These calculated values have been blurred a little, so none is exact

Calculations on N on O's site next to a vacancy of O in β-Ga2O3 with approximate HSE06 yield a transition level above valence band (+1/-1) of 3.18 eV.
With approximate HSE06, we obtain for W on Hf's site in polar orthorhombic HfO2 a +2/+1 level relative to the VBM of 3.38 eV.
With approximate HSE06, we obtain for the C vacancy immediately neighbouring an empty Si lattice site in 4H-SiC a transition level above valence band (+1/0) of 1.23 eV.
With approximate HSE06, we obtain for P on Si's site next to interstitial H in diamond cubic Si a thermodynamic +2/0 level above the valence band of 0.03 eV.
With approximate HSE06, we obtain for interstitial F next to interstitial F in monoclinic ZrO2 [P21/c] (remark: the host may rearrange around F_i–F_i(0)) a 0/-2 charge-state transition energy above the VBM of 2.07 eV.